Rough figures, taken from calculations and perturbed at random

1. indium(III) phosphide, N_i migration, +1 charge state, unpaired electrons: 2: approximate r²SCAN (remark: If the spin changes on the way, to 0 unpaired electrons, the barrier in r2SCAN could be as low as 1.08 eV; If the spin changes on the way, to 0 unpaired electrons, the barrier in HSE06 could be as low as 1.18 eV) energy barrier for three-dimensional migration 1.39 eV
2. zinc(II) oxide, Ag_Zn-V_Zn pair: approximate HSE binding energy of the complex (Ag_Zn^0 + V_Zn^2- -> (Ag_Zn–V_Zn)^2-, positive if bound) 1.28 eV